Surrogate-model predictions

Crystal; Symmetry; System; Theory; Remark; Result
4H-SiC; P63mc; nearest-neighbour pair of a single Se atom replacing C and the Te-on-C substitution; ML-predicted HSE06; shallow levels aren't counted; ε(+2/+1) measured down from the conduction band edge 0.8 eV
α-quartz SiO2; -; interstitial C directly beside the Cu_i defect; ML-estimated HSE06; shallow levels aren't counted; transition level below conduction band (+2/+1) 5.88 eV
HfO2; Pca21; niobium substituting for hafnium next to tungsten substituting for hafnium; ML-HSE06; shallow levels aren't counted; E(-1/-2) − E_VBM 4.9 eV
diamond cubic Si; Fd-3m; Ag on Si's site next to interstitial Na; ML-predicted HSE06; -; binding energy of the complex formed via Ag_Si(-2) + Na_i(+1) + e⁻ → Ag_Si–Na_i(-2) 1.14 eV
alpha-Al2O3; -; Be at an Al site paired with a W atom occupying an Al site; ML-HSE06; -; charge-conserving binding energy for Be_Al(-1) + W_Al(-1) → Be_Al–W_Al(-2) -0.23 eV
w-AlN; -; vacancy of Al next to interstitial Cr; ML-estimated HSE06; shallow levels aren't counted; CBM-referenced depth of ε(+1/0) 3.98 eV